iridium (110)/zirconium disulfide monolayer junction by ML-r2SCAN+rVV10 with HSE06 band edges (remark: this method failed a lab check) => electron Schottky barrier 0.7 eV
rhombohedral La₃AlGa₁₃IrPd₄ in #166 by ML-r2SCAN meta-GGA => Drude plasma frequency 3.4 eV